At the ML-r²SCAN+U shifted to the HSE06 gap level, rhombohedral Ga3CrO6 (#148) shows a long-wavelength index of refraction of 1.97.
At the ML-r²SCAN shifted to the HSE06 gap level, monoclinic K3Mg2US6 (#12) shows a long-wavelength index of refraction of 2.11.
According to ML-r²SCAN shifted to the HSE06 gap, Sr3Ru2(PO4)4 (C2/c) has a long-wavelength index of refraction of 1.81.
According to ML-r²SCAN+U shifted to the HSE06 gap, cubic LiCo4GaO8 (#216) has a long-wavelength index of refraction of 2.23.
According to ML-r²SCAN+rVV10 shifted to the HSE06 gap, triclinic Zn(AsF6)2 (#2) has a long-wavelength index of refraction of 1.478.
At the ML-r²SCAN+rVV10 shifted to the HSE06 gap level, monoclinic CaGe5Br12 (#12) shows a long-wavelength index of refraction of 2.32.
At the ML-r²SCAN+U+rVV10 shifted to the HSE06 gap level, triclinic InTlCo2Cl8 (#2) shows a long-wavelength index of refraction of 1.86.
At the ML-r²SCAN shifted to the HSE06 gap + spin-orbit coupling level, LiTl2CaBr5 (I212121) shows a long-wavelength index of refraction of 1.99.
According to ML-r²SCAN+rVV10 shifted to the HSE06 gap, triclinic Rb9CdBr32 (#2) has a long-wavelength index of refraction of 2.02.
At the ML-r²SCAN shifted to the HSE06 gap level, monoclinic MoO3 (#14) shows a long-wavelength index of refraction of 2.38.
At the ML-r²SCAN+rVV10 shifted to the HSE06 gap level, orthorhombic LiTlSe (#59) shows a long-wavelength index of refraction of 2.92.
At the ML-r²SCAN shifted to the HSE06 gap + spin-orbit coupling level, cubic AgAsF6 (#225) shows a long-wavelength index of refraction of 1.418.
At the ML-r²SCAN+rVV10 shifted to the HSE06 gap level, tetragonal S2Sr2BiAs (#99) shows a long-wavelength index of refraction of 3.14.
At the ML-r²SCAN+rVV10 shifted to the HSE06 gap level, K2CeCl6 (R-3) shows a long-wavelength index of refraction of 1.76.
At the ML-r²SCAN+U shifted to the HSE06 gap level, trigonal Re3Ge3O10F2 (#162) shows a long-wavelength index of refraction of 2.12.
At the ML-r²SCAN shifted to the HSE06 gap level, monoclinic Yb2SiS4 (#11) shows a long-wavelength index of refraction of 2.43.
According to ML-r²SCAN+rVV10 shifted to the HSE06 gap, orthorhombic K2HfTeSe2 (#63) has a long-wavelength index of refraction of 2.33.
At the ML-r²SCAN+rVV10 shifted to the HSE06 gap level, Sr4CaO5 (R-3m) shows a long-wavelength index of refraction of 1.83.
At the ML-r²SCAN+U+rVV10 shifted to the HSE06 gap level, triclinic V2Te2O7Br2 (#2) shows a long-wavelength index of refraction of 2.15.
According to ML-r²SCAN+rVV10 shifted to the HSE06 gap, NaMg3Al2S8 (I4/mcm) has a long-wavelength index of refraction of 2.47.
According to ML-r²SCAN shifted to the HSE06 gap, TlH2PO3 (Pna21) has a long-wavelength index of refraction of 1.75.
According to ML-r²SCAN shifted to the HSE06 gap, monoclinic NaTa2AgCl12 (#15) has a long-wavelength index of refraction of 1.97.
According to ML-r²SCAN+U shifted to the HSE06 gap, rhombohedral Ta3Tc(SiO4)6 (#146) has a long-wavelength index of refraction of 1.86.
According to ML-r²SCAN+U shifted to the HSE06 gap, triclinic Li6Ni2O7 (#2) has a long-wavelength index of refraction of 2.40.
According to ML-r²SCAN shifted to the HSE06 gap, orthorhombic RhBO3 (#62) has a long-wavelength index of refraction of 2.37.
According to ML-r²SCAN+rVV10 shifted to the HSE06 gap, triclinic CuS6Cl2 (#2) has a long-wavelength index of refraction of 2.36.
According to ML-r²SCAN shifted to the HSE06 gap, tetragonal Li4UO5 (#87) has a long-wavelength index of refraction of 1.95.
At the ML-r²SCAN+rVV10 shifted to the HSE06 gap level, rhombohedral NiY7I12 (#148) shows a long-wavelength index of refraction of 2.88.
At the ML-r²SCAN+rVV10 shifted to the HSE06 gap level, rhombohedral Ir2Si3S3 (#148) shows a long-wavelength index of refraction of 3.23.
According to ML-r²SCAN+U shifted to the HSE06 gap, Cu4CaU3O12 (C2/m) has a long-wavelength index of refraction of 2.32.
At the ML-r²SCAN shifted to the HSE06 gap level, monoclinic CsRb3Ag2Pb2 (#6) shows a long-wavelength index of refraction of 3.10.
At the ML-r²SCAN+rVV10 shifted to the HSE06 gap level, trigonal Mg5Te4S (#156) shows a long-wavelength index of refraction of 2.22.